Estimates, from a fitted model

For each compound: ML-estimated coefficient of thermal conductivity [W/mK]; ML-estimated elastic modulus [GPa]; ML-estimated incompressibility [GPa]; ML-estimated θ_D [K]
MgPbO3, 6.4, 170, 139, 407
Zn2YbBi2, 1.9, 50, 46.0, 164
Al5Y3MnSe14, 1.1, 58, 48.2, 239
Dy2ZnSe2O8, 1.6, 100, 84, 339
Bi4Si3S12, 0.9, 45, 32.4, 222
Sb8Se3, 1.1, 54, 44.6, 197
Si7Pd3Sn, 17, 120, 122, 357
Nd1.92Ce0.08CuO4, 3.9, 180, 139, 402
Rb0.4K0.6Bi, 5.7, 21, 17.3, 121
TmPtAs, 5.8, 140, 135, 251
GeSe3In, 1.5, 44, 38.2, 188
Gd5(SiSb)2, 1.8, 90, 64, 243
Ba4Zr3Te0.75S9.25, 0.80, 75, 62, 271
GaCr5Se8, 2.0, 76, 69, 264
CdBiIrBr2, 0.9, 39, 38.6, 136
Rb2CuSi4O10 (space group P-1), 2.8, 65, 45.2, 376
ZnSnP0.75As1.25, 3.0, 90, 66, 304
LiGd(SiO3)2, 3.2, 140, 108, 523
Rb2ZnGe3Se8, 0.71, 29, 20.1, 173
Re0.57W0.43O3, 28, 250, 168, 361
Tl3Yb6AsO12, 1.8, 110, 98, 285
BaNaF3, 2.7, 74, 55, 352
NiSiS, 8, 190, 129, 516
IMg (space group F-43m), 11, 29, 25.1, 175
Na9PrTl2Te7, 0.64, 30, 23.2, 171
Mg2Ge0.15Si0.85, 4.3, 110, 55, 559
CdBr2O6, 1.7, 38, 25.4, 228
AgSn0.65Bi0.35Se2 (space group Fm-3m), 0.34, 47, 57, 170
Ca4GdGa3O10, 2.5, 120, 115, 444
Eu0.88Pd0.12O, 2.2, 130, 114, 336
SrF4(ClO)2, 1.0, 27, 24.6, 210
AlFePbS3F, 1.3, 66, 46.8, 259